Formula	Space group	System	Method	Remark	(+/0) thermodynamic transition level above the valence band edge [eV]
strontium selenite	P2₁/m	cerium on the strontium site	ML-r2SCAN with HSE06 band edges	further charges may be stable	3.65
Na3NbSe4	P-421c	Re on Na's site	ML-r2SCAN+rVV10 with HSE06 band edges	further charges may be stable	1.44
Rb2Na14Pb3O14	Immm	Na vacancy	ML-hybrid DFT (HSE06)	further charges may be stable	0.49
NbCd₃Te₄	P-43m	interstitial hydrogen	ML-DD-RSH-CAM	further charges may be stable	0.74
silver metaborate	Cc	beryllium on the boron site	ML-hybrid DFT (HSE06)	further charges may be stable	0.01
ordered Mg₀.₅Hg₀.₅Se	P-4m2	germanium on the magnesium site	ML-r2SCAN+rVV10 with HSE06 band edges	further charges may be stable	1.25
ZnBe3Se4	P-43m	Tb on Zn's site	ML-r2SCAN with HSE06 band edges	further charges may be stable; 4f levels left out	2.91
zinc germanium arsenide	I-42d	thulium on the zinc site	ML-hybrid DFT (HSE06)	further charges may be stable; 4f levels left out	1.04
silicon nitride	P31c	carbon on the nitrogen site	ML-hybrid DFT (HSE06)	further charges may be stable	1.24
titanium dioxide	P4₂/mnm	interstitial hydrogen	ML-hybrid DFT (HSE06)	further charges may be stable	3.25
Ga2O3	C2/m	N on O's site	ML-hybrid DFT (HSE06)	further charges may be stable	1.45
Al₂ZnGeN₄	I-42m	titanium on the zinc site	ML-hybrid DFT (HSE06)	further charges may be stable	3.58